Approximate values: calculated results with some random noise added.

As for Ni(001) on YVO4(100) (zircon structure), the n-type Schottky barrier height with approximate r2SCAN+rVV10 with HSE06 band edges comes out at about 0.4 eV.
The n-type Schottky barrier height that approximate r2SCAN with HSE06 band edges assigns to the PtSi–Si (111) interface, with interfacial Ge (remark: this method failed its lab check) is 0.3 eV.
With approximate r2SCAN with HSE06 band edges, the n-type Schottky barrier height for the HfIr3–GaN (10-10) interface (remark: this method failed its lab check) is about 1.21 eV.
If you need the n-type Schottky barrier height for the tetragonal CoSn2 (110)/rhombohedral LaAlO3 (10-11) interface (remark: this method failed a lab check: a barrier's change between two metals on one substrate), approximate r2SCAN+rVV10 with HSE06 band edges gives 1.1 eV.
System: the Rh2Si–Si (111) interface, with interfacial S (remark: this method failed its lab check); functional: approximate r2SCAN with HSE06 band edges; n-type Schottky barrier height: 0.43 eV.
Note on the Ru (0001)/monolayer h-BN contact: n-type Schottky barrier height with approximate r2SCAN+rVV10 with HSE06 band edges is 2.6 eV.
Approximate r2SCAN+rVV10 with HSE06 band edges puts the n-type Schottky barrier height for the cubic Co2MnSi (110)/cubic Gd2O3 (110) interface (remark: this method failed a lab check: a barrier's change between two metals on one substrate; 4f levels left out) at about 2.44 eV.
Approximate r2SCAN+rVV10 with HSE06 band edges predicts the n-type Schottky barrier height for the Mo (110)/monolayer PtTe2 contact (remark: this method failed a lab check: a barrier's change between two contacts, against spectra) to be 0.91 eV.
Question: For LaPd3 on AlP(001) (remark: this method failed its lab check), what is the n-type Schottky barrier height in approximate r2SCAN with HSE06 band edges? Answer: 0.9 eV.
Using approximate r2SCAN+rVV10 with HSE06 band edges, we find that the n-type Schottky barrier height for Rh(111) on La2O3(0001) (A-type sesquioxide structure) is about 3.3 eV.
The n-type Schottky barrier height that approximate r2SCAN+rVV10 with HSE06 band edges assigns to the hexagonal MoN (10-10)/trigonal CaMg2Bi2 (0001) interface (remark: this method failed a lab check: a barrier's change between two metals on one substrate) is 0.8 eV.
The n-type Schottky barrier height that approximate r2SCAN+rVV10 with HSE06 band edges assigns to Zn (0001) bonded to ZrO2 (001) (tetragonal zirconia type) is about 0.43 eV.
Checked the approximate r2SCAN+rVV10 with HSE06 band edges n-type Schottky barrier height for the tetragonal CoPt (100)/monoclinic Al2O3 (100) interface (remark: this method failed a lab check: a barrier's change between two metals on one substrate) and got about 2.41 eV.
Approximate r2SCAN+rVV10 with HSE06 band edges | the Re (10-10)/monolayer α-In2Se3 (tetrahedral In down) contact (remark: the sheet didn't stay whole; this method failed a lab check: a barrier's change between two contacts, against spectra) | n-type Schottky barrier height | about 0.53 eV
For a system consisting of the hexagonal Nb3Se4 (10-10)/orthorhombic ZrO2 (100) interface (remark: this method failed a lab check: a barrier's change between two metals on one substrate), the approximate r2SCAN+rVV10 with HSE06 band edges n-type Schottky barrier height is about 0.6 eV.
